The following values are all machine-learning estimates of the named functional's results, rather than calculations or measurements. Some random noise has been added.

Method: ML-estimated r2SCAN; property: relaxed interfacial work of separation; structure: Rh(111) in contact with OsO2(101) (rutile structure) across an interface containing 5.1 atoms/nm² of N (remark: not checked against measurements); value: about 0.94 J/m2.
The pair stabilization energy (energy saved by combining two neutral defects into a neutral complex) for Co substituting for Si as a nearest neighbour of substitutional Nb on the Si site in SiGe, ordered as zinc blende (the real alloy is random), according to ML-estimated HSE06, is 1.62 eV.
Within ML-estimated r2SCAN, the work of adhesion (energy per area to part the interface into relaxed surfaces, leaving the impurity where the energy is lower) for Sn(100) on Si3N4(0001) (β-silicon nitride structure) with B at a dose of 4.0e14 cm^-2 where the two meet (remark: not checked against measurements) comes to 0.3 J/m2.
As for an interstitial Zn atom and substitutional Mn on the Mg site on neighbouring sites in MgO (Fm-3m), the pairing energy (isolated neutral defects minus neutral pair, positive if bound) with ML-estimated HSE06 comes out at about 3.0 eV.
For a defect pair in CeO2 (Fm-3m) with an interstitial B atom next to Ru at an interstitial site, the neutral-state binding energy expected from ML-estimated HSE06 is 0.3 eV.
